All results below come from a machine-learned surrogate that estimates what the named method would give; none is a calculation or measurement. Some random noise has been added.

With the ML-predicted HSE06 hybrid DFT functional, the E_b for neutral pair from neutral constituents (energy released on pairing) for Cl on C's site next to interstitial Au in 3C-SiC (F-43m) works out to 1.5 eV.
At the ML-predicted HSE06 hybrid DFT level, the complex binding energy (neutral pair from neutral constituents, positive means attraction) for the (Ni_Y–Zr_Y) defect complex in cubic yttrium oxide (Ia-3) is about 1.71 eV.
The ML-predicted HSE06 hybrid DFT number for the binding energy (positive if they attract) (between neutral defects) of the P_Sc–H_O complex in C-type Sc2O3 is 3.0 eV.
The ML-predicted HSE06 hybrid DFT functional places the complex binding energy (sum of the two neutral formation energies minus that of the neutral pair) for a defect pair in single-layer MoSe2 with ruthenium at a site normally held by Mo next to one germanium atom in place of a host Mo atom at 1.1 eV.
Next is an Ag–Zn defect pair (Ag<sub>W</sub>–Zn<sub>W</sub>) in 2H-WSe<sub>2</sub> (P6<sub>3</sub>/mmc), where ML-predicted HSE06 hybrid DFT puts the pairing energy (positive = bound) for neutral defects at 0.7 eV.
Modelling the W_i–Cu_i complex in AlAs (aluminum arsenide) with ML-predicted HSE06 hybrid DFT, one finds that the binding energy for neutral defects (positive if bound) is about 0.3 eV.
The ML-predicted HSE06 hybrid DFT data give the binding energy of the complex for neutral pair from neutral constituents (energy released on pairing) for the (O_i–Zn_i) defect complex in cubic Sc2O3 (#206) as 4.3 eV.
For a carbon–strontium defect pair (C_O–Sr_Zr) in monoclinic HZO (HfZrO₄) (Pc, no. 7, modeled as an ordered alloy), the binding energy (neutral pair from neutral constituents, isolated defects minus complex) expected from ML-predicted HSE06 hybrid DFT is about 1.98 eV.
The short answer is that the ML-predicted HSE06 hybrid DFT neutral-state binding energy for the hydrogen adatom paired with platinum on the Mo sublattice at nearest-neighbour distance in single-layer MoSe2 is 1.7 eV.
Applied to interstitial C next to interstitial S in 2H-MoS2 (P63/mmc), ML-predicted HSE06 hybrid DFT gives the E_bind (positive = bound) for neutral defects as 0.4 eV.
In the case of a complex of a fluorine interstitial and niobium incorporated on the yttrium sublattice in cubic yttrium(III) oxide (Ia-3, no. 206), the binding energy (positive if they attract) (between neutral defects) from ML-predicted HSE06 hybrid DFT is about 4.7 eV.
The neutral binding energy (referenced to the two isolated neutral defects, positive if pairing is favoured) that ML-predicted HSE06 hybrid DFT assigns to one titanium atom adsorbed on the sheet with substitutional palladium on the Mo site as its nearest neighbour in single-layer MoSe2 is 4.6 eV.
When a vacancy of S next to Sn on Zn's site in zinc-blende ZnS (F-43m) is treated with ML-predicted HSE06 hybrid DFT, the binding energy (positive if they attract) (between neutral defects) is 2.78 eV.
Estimated binding energy (positive if they attract) (between neutral defects) for the As-Na pair (As$_\text{O}$–Na$_\text{i}$) in Ga1 In1 O4 Zn1 (P2/m, chemically ordered alloy) (ML-predicted HSE06 hybrid DFT): 1.0 eV.
In the ML-predicted HSE06 hybrid DFT description of $\mathrm{Ni_{i}}$–$\mathrm{F_{i}}$ in molybdenite (MoS$_2$) (P6$_3$/mmc), the binding energy (positive if they attract) (between neutral defects) is about 1.0 eV.
In the case of S substituting for As next to a Cu interstitial defect in AlAs, the E$_{bind}$ for neutral defects (positive = bound) from ML-predicted HSE06 hybrid DFT is 0.2 eV.
For Pd_i–Nb_Ga in GaP, we find the ML-predicted HSE06 hybrid DFT binding energy (positive if they attract) (between neutral defects) to be 1.1 eV.
